AgYbF4 (I41/a)
functional: ML-r2SCAN meta-GGA
specific heat capacity at constant volume cV (T = 298 K): 0.38 J/g·K

Lu2O2S (P63/mmc, No. 194)
functional: ML-r2SCAN meta-GGA
specific heat capacity at constant volume cV (T = 298 K): 0.25 J/g·K

Sc2CaO4 (I4cm)
functional: ML-r2SCAN meta-GGA
specific heat capacity at constant volume cV (T = 298 K): 0.70 J/g·K

Bi2Cd2Ca (P-3m1, No. 164)
functional: ML-r²SCAN+rVV10
specific heat capacity at constant volume cV (T = 298 K): 0.18 J/g·K

Ba2TeF2 (I4/mmm, No. 139)
functional: ML-r2SCAN meta-GGA
specific heat capacity at constant volume cV (T = 298 K): 0.27 J/g·K

GaPdY (Pnma, No. 62)
functional: ML-r2SCAN meta-GGA
specific heat capacity at constant volume cV (T = 298 K): 0.27 J/g·K

Al6Ba2Na3O12F (P63/m, No. 176)
functional: ML-r2SCAN meta-GGA
specific heat capacity at constant volume cV (T = 298 K): 0.61 J/g·K

SnAg3F7 (Cm, No. 8)
functional: ML-r2SCAN meta-GGA
specific heat capacity at constant volume cV (T = 298 K): 0.42 J/g·K

BiGa4O6(OH)3 (P-1)
functional: ML-r²SCAN+rVV10
specific heat capacity at constant volume cV (T = 298 K): 0.44 J/g·K

Be3TiZr2O9 (P21, No. 4)
functional: ML-r2SCAN meta-GGA
specific heat capacity at constant volume cV (T = 298 K): 0.61 J/g·K

Pb8TlCs5 (R-3m, No. 166)
functional: ML-r2SCAN meta-GGA
specific heat capacity at constant volume cV (T = 298 K): 0.14 J/g·K

Ta3PtC (Cmcm)
functional: ML-r2SCAN meta-GGA
specific heat capacity at constant volume cV (T = 298 K): 0.15 J/g·K

Rb3KC2O6 (P-3m1, No. 164)
functional: ML-r2SCAN meta-GGA
specific heat capacity at constant volume cV (T = 298 K): 0.54 J/g·K

Ni16Zr6Si7 (Pm-3m, No. 221)
functional: ML-r2SCAN meta-GGA
specific heat capacity at constant volume cV (T = 298 K): 0.38 J/g·K

SbOF (P21, No. 4)
functional: ML-r²SCAN+rVV10
specific heat capacity at constant volume cV (T = 298 K): 0.40 J/g·K

NbPd (P4/mmm)
functional: ML-r2SCAN meta-GGA
specific heat capacity at constant volume cV (T = 298 K): 0.24 J/g·K

Cs6Ge2O7 (P21/c, No. 14)
functional: ML-r2SCAN meta-GGA
specific heat capacity at constant volume cV (T = 298 K): 0.31 J/g·K

CrSr2N3 (P-1, No. 2)
functional: ML-r2SCAN meta-GGA
specific heat capacity at constant volume cV (T = 298 K): 0.43 J/g·K

Ru2Fe31V12Al24 (P-6c2, No. 188)
functional: ML-r2SCAN meta-GGA
specific heat capacity at constant volume cV (T = 298 K): 0.48 J/g·K

HfMgCa3Si3O12 (Ia-3, No. 206)
functional: ML-r2SCAN meta-GGA
specific heat capacity at constant volume cV (T = 298 K): 0.58 J/g·K

Y2O2HfN2 (Cmc21, No. 36)
functional: ML-r2SCAN meta-GGA
specific heat capacity at constant volume cV (T = 298 K): 0.33 J/g·K

Nb2B3W4Se2F4 (R-3m)
functional: ML-r²SCAN+rVV10
specific heat capacity at constant volume cV (T = 298 K): 0.25 J/g·K

KAgO2 (C2/m, No. 12)
functional: ML-r²SCAN+U
specific heat capacity at constant volume cV (T = 298 K): 0.47 J/g·K

WMn3O6 (R-3, No. 148)
functional: ML-r²SCAN+U
specific heat capacity at constant volume cV (T = 298 K): 0.45 J/g·K

ordered NiSe0.5S0.5 (Cmm2, No. 35)
functional: ML-r2SCAN meta-GGA
specific heat capacity at constant volume cV (T = 298 K): 0.40 J/g·K

Al3AgSb2Se2 (P-4m2, No. 115)
functional: ML-r2SCAN meta-GGA
specific heat capacity at constant volume cV (T = 298 K): 0.31 J/g·K

C2H3RbS3 (P21/c, No. 14)
functional: ML-r²SCAN+rVV10
specific heat capacity at constant volume cV (T = 298 K): 0.63 J/g·K

MoMg3O6 (P21/c, No. 14)
functional: ML-r2SCAN meta-GGA
specific heat capacity at constant volume cV (T = 298 K): 0.70 J/g·K

Bi2MnO4 (Fd-3m)
functional: ML-r²SCAN+rVV10
specific heat capacity at constant volume cV (T = 298 K): 0.28 J/g·K

Sn5Cu2GeC4O15 (P1, No. 1)
functional: ML-r2SCAN meta-GGA
specific heat capacity at constant volume cV (T = 298 K): 0.44 J/g·K

FeMnScGe2 (P3m1, No. 156)
functional: ML-r2SCAN meta-GGA
specific heat capacity at constant volume cV (T = 298 K): 0.38 J/g·K

Ra2Bi2O5 (P21/c)
functional: ML-r2SCAN meta-GGA
specific heat capacity at constant volume cV (T = 298 K): 0.21 J/g·K